# A fitted model's guesses for real and hypothetical materials (not first-principles results)

| Crystal | Space group | Functional | Remark | Result |
|---|---|---|---|---|
| amorphous Zr27Fe26Ti31Ta16 | - | ML-r2SCAN | a learned potential made the glass | density 7.9 g/cm³ |
| AuLiS2 | Ibam | ML-HSEsol | - | static dielectric constant 11 |
| (110)-oriented RhPd7 surface | Fm-3m, no. 225 | ML-r2SCAN | - | work function 4.8 eV |
| Sc2Ga2SiAg2Te2S7 | P-1, no. 2 | ML-r2SCAN and r2SCAN+rVV10 | - | electronic permittivity 6.9 |